# Approximate values from a learned model for known or invented materials (not calculations)

With ML-HSE06 with spin–orbit coupling, we obtain for the In0.8125Ga0.1875As0.875Sb0.125–Ga0.4375Al0.5625As0.5625P0.4375 heterointerface, strained to GaSb (001) (remark: this method failed a lab check) a hole barrier from the first layer into the second of 0.15 eV.